Machine-learning estimates, not calculations

1. tetragonal SnO2(110) deposited on tetragonal AgInSe2(101): estimated r2SCAN+rVV10 interface separation energy 1.09 J/m^2
2. Ag(001) on top of TiAl-terminated Ti3AlN(111) (antiperovskite type): estimated r2SCAN+rVV10 (remark: this method has passed no lab check, and failed one on pairs that react) work of interfacial separation per unit area 2.76 J/m^2
3. orthorhombic SrSn(001) deposited on cubic LaRu2(111): estimated r2SCAN+rVV10 interface separation energy 1.69 J/m^2
4. monoclinic Co2Al9(001) deposited on cubic CdSe(100): estimated r2SCAN+rVV10 (remark: this method failed a lab check: work of separation) interface separation energy 1.62 J/m^2
5. P42/mnm V8N(100) on Imma Zn2SnO4(001) [spinel (100)]: estimated r2SCAN+rVV10 (remark: this method failed a lab check: work of separation) interface separation energy 3.14 J/m^2
6. β-W(100) deposited on cubic AgSbF6(100): estimated r2SCAN+rVV10 (remark: this method failed a lab check: work of separation) interface separation energy 2.4 J/m^2
7. P4/mmm MnAl(001) on Cmcm YSi(001): estimated r2SCAN+rVV10 interface separation energy 2.64 J/m^2
8. cubic NbO(100) deposited on tetragonal CsAgO(110): estimated r2SCAN+rVV10 (remark: this method failed a lab check: work of separation) interface separation energy 2.38 J/m^2
9. cubic NiAl(110) deposited on orthorhombic Ag2BaSnS4(001): estimated r2SCAN+rVV10 (remark: this method failed a lab check: work of separation) interface separation energy 1.07 J/m^2
10. cubic ScPd3(111) deposited on rhombohedral MgPSe3(0001): estimated r2SCAN+rVV10 (remark: this method failed a lab check: work of separation) interface separation energy 1.13 J/m^2
11. antiperovskite Ti3AlC(110) deposited on hexagonal AuSn(10-10): estimated r2SCAN+rVV10 interface separation energy 3.56 J/m^2
12. trigonal CaMg2Bi2(0001) deposited on hexagonal Sc2O2S(0001): estimated r2SCAN+rVV10 interface separation energy 0.67 J/m^2